Values estimated by a neural network for materials that may not exist (not calculations)

Calculations on yttrium-tellurium-selenium glass (8 at.% Y, 7 at.% Te and 85 at.% Se) with ML-r²SCAN (remark: a learned potential made the glass) yield a static dielectric constant ε0 of 11.7. With ML-r2SCANh, we obtain for La4GdGaO9 (Cm) (remark: without LO-TO splitting) an ω_max(Γ) of 659 cm⁻¹. Calculations on the (103) face of titanium chromium germanide Ti₄Cr₂Ge₅ (Ibam) with ML-r²SCAN yield a vacuum work function of 4.29 eV. Calculations on the V–Rh exchange defect in strontium vanadium rhodium oxide Sr₃VRhO₆ (R-3c) (charge: 0) with ML-r2SCAN+U yield an energy required to interchange two atoms on nearby lattice sites of 1.41 eV. With ML-r²SCAN, we obtain for the (10-17) surface of Lu2Fe3Al (R-3m) a vacuum work function of 3.48 eV. Calculations on the osmium gold oxide Os₆AuO₁₂ (R-3) with ML-r²SCAN yield a formation energy from the elements of -0.82 eV/atom. Calculations on Cs₂NaNbSF₅ (I4mm) with ML-HSE yield an estimated bandgap of 2.57 eV. With ML-r2SCAN+U, we obtain for the potassium rhodium oxide KRhO₂ (P-6m2) (remark: without LO-TO splitting) an ω_max(Γ) of 564 cm⁻¹. With ML-r2SCAN+rVV10, we obtain for Mn2Sc2S5 (R3m) an estimated bandgap of 1.04 eV. With ML-r2SCAN, with HSE06's ε∞, we obtain for scandium disilicate (P2₁/c) a static dielectric constant κ of 10.0. Calculations on N on S's site in BaLiS2 (P21/c) (in the growth that favours it most) with ML-r2SCAN with HSE06 band edges (remark: further charges may be stable) yield a defect formation enthalpy with the Fermi energy at midgap of 3.50 eV. With ML-HSE, we obtain for Pb8Ti7SiO24 (Pm-3m) an estimated bandgap of 2.81 eV. With ML-r²SCAN, we obtain for the lithium strontium tantalum oxide LiSrTa₃O₉ (P-1) a valence-band hole effective mass of 4.2 m_0. Calculations on a-ZrO₂ with a Pd₃Re overlayer with ML-r²SCAN (remark: a learned potential made the glass; this method failed a lab check) yield an effective workfunction Φ_eff of 4.56 eV. Calculations on a magnesium contact on gallium nitride (0001) with ML-r²SCAN yield an interfacial energy of -0.52 J m-2. Calculations on Ga₁₈.₅Si₈.₇Zn₄.₄W₄.₇O₆₃.₇ glass with ML-r2SCAN with HSE06's shift (remark: a learned potential made the glass; this method failed a lab check) yield an estimated Tauc band gap of 4.41 eV. With ML-r²SCAN, we obtain for the sodium tantalum tungsten oxide NaTaWO₆ (Ima2) a valence-band hole effective mass of 2.84 m_0. With ML-r²SCAN, we obtain for Ca₉Mg₄ intermetallic (I4/m) a G of 9.3 GPa. With an ML model of a dielectric-dependent hybrid+SOC, we obtain for β-Al₁.₅In₀.₂₅Ga₀.₂₅O₃/β-Al₀.₂₅In₀.₂₅Ga₁.₅O₃, coherently strained to (001)-oriented β-Al₀.₅Ga₁.₅O₃ (remark: this method failed a lab check) a CBO (β-Al₀.₂₅In₀.₂₅Ga₁.₅O₃ relative to β-Al₁.₅In₀.₂₅Ga₀.₂₅O₃) of -0.88 eV. Calculations on the bismuth cobalt manganese oxide Bi₂CoMnO₆ (R-3) with ML-GW (G0W0 from r2SCAN) yield an estimated bandgap of 1.20 eV. With ML-HSE, we obtain for a Cr_Nb center in BaNbSbO₆ (P-31c) (remark: further charges may be stable) a transition level ε(+1/0) measured from the VBM of 0.87 eV. Calculations on Sc7Ni4W13 (P4/m) with ML-r²SCAN yield a G of 78 GPa. With ML-HSE06+SOC, we obtain for In0.5Ga0.5As/Al0.6875Ga0.3125As on In0.25Ga0.75As(001) (remark: this method failed a lab check) a VBO (In₀.₅Ga₀.₅As relative to Al₀.₆₈₇₅Ga₀.₃₁₂₅As) of 0.40 eV. Calculations on a Pbᵢ center in lead tin oxide PbSn₂O₆ (C2/m) with ML-HSE (remark: further charges may be stable) yield a transition level ε(+1/0) measured from the VBM of 1.94 eV. Calculations on a-Al₂O₃ with a crystalline W₃TiC₄ overlayer, interfacial oxygen 2 nm⁻² with ML-r²SCAN (remark: a learned potential made the glass; this method failed a lab check) yield an effective workfunction Φ_eff of 5.07 eV. Calculations on Nb2Cr4C3 (C2/m) with ML-r²SCAN yield a plasma energy of 2.13 eV. Calculations on Y₃ONSe₂ (C2/m) with ML-HSE yield an estimated bandgap of 2.93 eV. With ML-r²SCAN, we obtain for the aluminum titanium tantalum nitride AlTiTaN₄ (Pmma) a G of 151 GPa. With ML-r2SCAN+rVV10, we obtain for the silver mercury aluminum telluride AgHg₂AlTe₄ (I-42m) (remark: without LO-TO splitting) an ω_max(Γ) of 307 cm⁻¹. With ML-r²SCAN, we obtain for a-HfO₂ with a Sc₃Au overlayer (remark: a learned potential made the glass) an ideal work of separation with unrelaxed surfaces of 3.89 J m-2. Calculations on Ta₂₂.₁Ba₁₁.₄O₆₆.₆ glass with ML-r²SCAN (remark: a learned potential made the glass) yield a static dielectric constant ε0 of 15.2. With ML-r2SCAN+rVV10, we obtain for P63/mcm Mn5Ge3(0001) on P3121 Se(10-10) (remark: this method failed a lab check) a work of interfacial separation of 2.04 J m-2.